Predictions of a model fitted to DFT (not calculations).

With ML-r2SCAN+U, we obtain for Mg2MnSbO6 (C2/m) an electron effective mass of 4.1 electron masses.
With an ML model of a dielectric-dependent hybrid with spin–orbit coupling, we obtain for the LaScO3/PbSnO3 heterojunction on a (001) Ba0.5Pb0.5TiO3 substrate (remark: this method failed a lab check) a hole barrier from the first layer into the second of -0.48 eV.
With ML-r2SCAN with HSE06 band edges, we obtain for the Ir2Si/ZnO(0001) interface (remark: this method failed a lab check) an electron barrier of -0.58 eV.
With ML-DFT (r2SCAN), we obtain for YbGeF6 (R-3) a predicted band gap of 0.00 eV.